According to ML-r2SCAN+U, the yttrium zirconium oxide Y₂Zr₆O₁₅ (#70) (remark: without LO-TO splitting) has a highest Γ-point phonon frequency of 760 1/cm.

According to ML-hybrid DFT (HSE06), Zn on Sb's site in TaRuSb (F-43m) (remark: further charges may be stable) has a (0/+) defect level above the top of the valence band of 0.09 eV.

According to ML-DFT (r2SCAN), Zr8Sc10Co3Ni10Pt4 (P4/mmm) has a shear modulus of 47.0 GPa.

At the ML-r2SCAN+rVV10 level, a (100) slab of lithium yttrium silver telluride LiY₂AgTe₄ (#4) shows an ionization potential of 5.45 eV.

According to ML-r2SCAN with HSE06 band edges, Na vacancy in NaAlSi2O6 (Pm) (in the growth that favours it most) (remark: further charges may be stable) has a midgap formation energy of 0.16 eV.

According to ML-HSE06+SOC, MgS0.1875Se0.8125/Zn0.25Cd0.3125Mg0.4375Se on AlSb(001) (remark: this method failed a lab check) has a valence band discontinuity ΔE_v (positive if higher in MgS₀.₁₈₇₅Se₀.₈₁₂₅) of -0.54 eV.

At the ML-hybrid DFT (HSE06) level, Al on Zn's site in CuZnGaSe3 (Cm) (remark: further charges may be stable) shows a (0/+) defect level above the top of the valence band of 1.18 eV.

According to ML-DFT (r2SCAN), the Hf-Cu-Au-Ga compound Hf₄CuAuGa₂ (#99) has a Drude plasma energy ħΩ_p of 3.95 eV.

At the ML-hybrid DFT (HSE06) level, C₁₀H₁₀BiClN₂S₂ (#15) shows an estimated band gap E_g of 3.48 eV.

At the ML-hybrid DFT (HSE06) level, the (110) BrClF₂Mg₂O₆ surface (#121) (from the bulk band edges) shows an ionization potential of 9.53 eV.

At the ML-DFT (r2SCAN) level, PdPb2 on AlGaSb2(110) shows an interface energy E_int of 0.46 J/m^2.

At the ML-r2SCAN+rVV10 level, amorphous Ti60Fe21La19 oxide (remark: a learned potential made the glass) shows a mass density ρ_m of 4.74 g/cm3.

At the ML-DFT (r2SCAN) level, Y8Si14NiGe2Ru7Rh8 (P-1) shows a Drude plasma energy ħΩ_p of 2.63 eV.

According to ML-DFT (r2SCAN), the (331) surface of Ho2Po2S7 (Fd-3m) has a surface formation energy of 0.40 J/m^2.

According to an ML model of a dielectric-dependent hybrid+SOC, the β-Ga₂O₃–β-Ga₀.₇₅Al₁.₂₅O₃ heterointerface, (001) orientation, at the in-plane lattice constant of β-Ga₂O₃ (remark: this method failed a lab check) has a valence band discontinuity ΔE_v (positive if higher in β-Ga₂O₃) of 0.19 eV.

At the ML-DFT (r2SCAN) level, KNaSe2O7 (P-1) shows a CBM effective mass of 0.71 m0.

At the ML-DFT (r2SCAN) level, the Mg-Ag compound Mg₂Ag₇ (#63) shows a Drude plasma energy ħΩ_p of 7.29 eV.

At the ML-DFT (r2SCAN) level, the strontium magnesium oxide SrMg₄O₅ (#36) shows a B_0 of 109 GPa.

According to ML-DFT (r2SCAN), a (111) slab of Ir-Ca compound IrCa₃ (#136) has a r²SCAN ΔE_ads(H) of -0.82 eV.

At the ML-DFT (r2SCAN) level, the GaN(0001̄)–ScSe interface shows an interface energy E_int of -0.10 J/m^2.

According to ML-DFT (r2SCAN), the crystalline MoZrC₂–Al₂O₃ interface, with 2 O/nm² at the interface (remark: a learned potential made the glass) has a work of adhesion W_ad for rigid separation of 2.89 J/m^2.

At the ML-hybrid DFT (HSE06) level, the thallium manganese tin selenide Tl₂MnSnSe₄ (#121) shows an ε_∞ of 8.4.

According to an ML model of a dielectric-dependent hybrid+SOC, the KTaO₃–BaSnO₃ heterointerface, (001) orientation, at the in-plane lattice constant of YAl₀.₂₅Lu₀.₇₅O₃ (remark: this method failed a lab check) has a conduction band discontinuity ΔE_c (positive if higher in BaSnO₃) of -0.53 eV.

According to ML-r2SCAN+rVV10, a neutral vacant sodium site in GaH₈N₄Na (#14) (under sodium-rich conditions) has a formation energy of 3.57 eV.